Estimated by a model fitted to DFT

[ML-estimated HSE06] Hf0.5Zr0.5O2 in hafnia's polar orthorhombic form, with Hf and Zr in alternate (001) planes, nearest-neighbor pair of interstitial N and an Y_Hf substitution: binding energy (positive if they attract) (Y_Hf(-1) + N_i(-1) → Y_Hf–N_i(-2)) = 0.01 eV
[surrogate HSE06] tetragonal rutile SnO2, Ca on Sn's site next to In on Sn's site: binding energy for Ca_Sn(+1) + In_Sn(0) → Ca_Sn–In_Sn(+1) = 1.03 eV
[ML-predicted HSE06] beta-Si3N4 (space group P63/m), Ge substituting for Si as a nearest neighbour of a single Ga atom replacing Si: charge-conserving binding energy for Ga_Si(0) + Ge_Si(0) → Ga_Si–Ge_Si(0) = -0.02 eV
[ML-HSE06] wurtzite GaN, Cd_Ga substitution next to a Na_Ga substitution: binding energy for Cd_Ga(-1) + Na_Ga(-2) → Cd_Ga–Na_Ga(-3) = -0.98 eV
[ML-predicted HSE06] crystalline InGaZnO4, with Ga and Zn ordered in rows, V_Zn-K_i complex: binding energy, neutral complex from neutral partners = 3.41 eV
[ML-HSE06] monoclinic HfO2, As on Hf's site next to interstitial Co: energy released by the reaction As_Hf(+1) + Co_i(+3) → As_Hf–Co_i(+4) = -0.07 eV
[ML-estimated HSE06] cubic Sc2O3 (space group Ia-3), 1NN complex of an interstitial C atom with a single N atom replacing O: binding energy (positive if they attract) (Fermi level at mid-gap) = 2.53 eV
[ML-predicted HSE06] β-Ga2O3, interstitial Ga atom next to W substituting for Ga: binding energy (positive if they attract) (Fermi level at mid-gap) = -1.1 eV
[surrogate HSE06] rutile TiO2, nearest-neighbor pair of Mg on the Ti site and C substituting for O: fixed-charge binding energy for C_O(+6) + Mg_Ti(-2) → C_O–Mg_Ti(+4) = 1.12 eV
[estimated HSE06] 3C-SiC, first-neighbour pair formed by the Ge_C substitutional defect and a single K interstitial: pair binding energy for a Fermi level at mid-gap = 0.21 eV
[ML-predicted HSE06] c-BN, nearest-neighbor pair of Si at a N site and C in place of one N atom: Fermi-level-dependent binding energy at the conduction band's bottom = -0.91 eV
[ML-HSE06] zinc-blende SiGe, complex of a Ge vacancy and an extra, interstitial Cr atom, an ordered alloy: binding energy (positive if they attract) (v_Ge(-1) + Cr_i(+1) → v_Ge–Cr_i(0)) = 2.52 eV
[surrogate HSE06] In0.5Ga0.5As, with In and Ga in alternate (001) planes (the real alloy is mostly random), Si_In substitution beside a B_In substitution: complex binding energy with E_F at the conduction band's bottom = -0.14 eV
[surrogate HSE06] silicon, Pd on Si's site next to Pt on Si's site: pair binding energy at total charge -1 = 1.23 eV
[estimated HSE06] zinc-blende GaAs (space group F-43m), B on the Ga sublattice and the Fe_Ga substitutional defect on neighbouring sites: neutral-state association energy = 0.02 eV
[estimated HSE06] bulk 2H-WS2, one C atom in place of a host S atom with Zr on the W sublattice as its nearest neighbour: binding energy of the 0 complex = 0.53 eV